Li3Ag(NO3)4 (R32) was studied in ML-r²SCAN, where its electron mass (in the ab plane) equals 2.0 m_e.
Ho3FeNi11Ge3Pd2 (No. 146) was studied in ML-r²SCAN, where its resistivity times mean free path equals 25 ×10⁻¹⁶ Ω m².
Within ML-r²SCAN, GaRuNiCr (No. 216) is found to have an interband ε2 (1.25 eV) of 31.
Within ML-r²SCAN, Mo2SiC (No. 194) is found to have a density of 7.7 g/cm³.